A fitted model's guesses for materials that may not exist

Within ML-r2SCAN+rVV10, amorphous silicon strontium boron oxynitride (Si0.66Sr0.25B0.09O1.117N0.392) (remark: a learned potential made the glass) is found to have a density of 3.07 g/cm³.
amorphous Zr0.47La0.38Hf0.15Ox was studied in ML-r2SCAN+rVV10 (remark: a learned potential made the glass), where its density equals 6.35 g/cm³.
amorphous As17Si19Te49Se15 was studied in ML-r2SCAN+rVV10 (remark: a learned potential made the glass), where its density equals 4.57 g/cm³.
Within ML-r2SCAN+rVV10, amorphous Ca66Si34 oxynitride with 37% N (remark: a learned potential made the glass) is found to have a density of 2.97 g/cm³.
amorphous Zn51Y21W17Te11 oxide was studied in ML-r2SCAN+rVV10 (remark: a learned potential made the glass), where its density equals 5.95 g/cm³.
Within ML-r2SCAN+rVV10, amorphous Ti0.49Te0.33Se0.18 (remark: a learned potential made the glass) is found to have a density of 5.19 g/cm³.
amorphous Al0.34As0.32Te0.24Se0.1 was studied in ML-r2SCAN+rVV10 (remark: a learned potential made the glass), where its density equals 4.49 g/cm³.
Within ML-r2SCAN+rVV10, amorphous Si0.68Al0.18Te0.14Ox (remark: a learned potential made the glass) is found to have a density of 2.81 g/cm³.
Within ML-r2SCAN+rVV10, amorphous Sn0.49Ga0.34Zn0.17Ox (remark: a learned potential made the glass) is found to have a density of 6.11 g/cm³.
Within ML-r2SCAN+rVV10, amorphous In0.7Ga0.26Ge0.04Ox (remark: a learned potential made the glass) is found to have a density of 6.42 g/cm³.
amorphous Hf0.42Zr0.3Al0.28Ox was studied in ML-r2SCAN+rVV10 (remark: a learned potential made the glass), where its density equals 6.81 g/cm³.
amorphous tantalum silicon oxynitride (Ta0.9Si0.1O1.752N0.466) was studied in ML-r2SCAN+rVV10 (remark: a learned potential made the glass), where its density equals 7.65 g/cm³.
Within ML-r2SCAN+rVV10, amorphous Sr29Zn18Sb53 (remark: a learned potential made the glass) is found to have a density of 5.38 g/cm³.
Within ML-r2SCAN+rVV10, amorphous Zr0.76Al0.13Hf0.11Ox (remark: a learned potential made the glass) is found to have a density of 5.75 g/cm³.
amorphous zirconium lanthanum oxynitride (Zr0.7La0.3O0.906N0.629) was studied in ML-r2SCAN+rVV10 (remark: a learned potential made the glass), where its density equals 5.73 g/cm³.
Within ML-r2SCAN+rVV10, amorphous K39Lu26Mo23Nb12 oxide (remark: a learned potential made the glass) is found to have a density of 5.17 g/cm³.
amorphous In0.91Si0.05Ti0.04Ox was studied in ML-r2SCAN+rVV10 (remark: a learned potential made the glass), where its density equals 6.58 g/cm³.
amorphous Sb0.39Zn0.34Se0.27 was studied in ML-r2SCAN+rVV10 (remark: a learned potential made the glass), where its density equals 5.58 g/cm³.
Within ML-r2SCAN+rVV10, amorphous Te0.51Ag0.49 (remark: a learned potential made the glass) is found to have a density of 7.24 g/cm³.
amorphous Se0.44Ge0.3Ga0.26 was studied in ML-r2SCAN+rVV10 (remark: a learned potential made the glass), where its density equals 4.92 g/cm³.
amorphous Zr0.53Ba0.25Ca0.22Ox was studied in ML-r2SCAN+rVV10 (remark: a learned potential made the glass), where its density equals 4.88 g/cm³.
Within ML-r2SCAN meta-GGA, Zr0.59Cu0.41 glass (remark: a learned potential made the glass) is found to have a density of 7.20 g/cm³.
Within ML-r2SCAN+rVV10, amorphous Bi0.86Te0.14Ox (remark: a learned potential made the glass) is found to have a density of 7.99 g/cm³.
Zr0.56Ir0.36Ti0.08 glass was studied in ML-r2SCAN meta-GGA (remark: a learned potential made the glass), where its density equals 10.60 g/cm³.